| formula | symmetry | method | saturation magnetisation μ_0M_s [T] |
|---|---|---|---|
| monoclinic CrBiGeO₅ | No. 15 | ML-r²SCAN+U | 0.002 |
| monoclinic NiCuLa₃Te₂O₁₃ | No. 12 | ML-r²SCAN | 0.008 |
| tetragonal Ga₂Ni₉S | No. 123 | ML-r²SCAN | 0.150 |
| orthorhombic Ni₁₀MnSc | No. 47 | ML-r²SCAN | 0.772 |
| monoclinic Bi₄Tl₃Pu₃As₃O₂₄ | No. 5 | ML-r²SCAN+U | 0.151 |
| monoclinic CrNi₂Te₃ | No. 3 | ML-r²SCAN+rVV10 | 0.012 |
| orthorhombic VP₂O₅ | No. 36 | ML-r²SCAN+U | 0.003 |
| Mg4NiS5 | Ama2 | ML-r²SCAN+U | 0.003 |
| tetragonal Al₈AuNiHf₆ | No. 123 | ML-r²SCAN | 0.022 |
| SrMn2Cu5 | Cmcm | ML-r²SCAN | 0.003 |
| Ag2CuMnO4 | P2/m | ML-r²SCAN+U | 0.014 |
| orthorhombic GeCuAl₂O₆ | No. 62 | ML-HSE | 0.004 |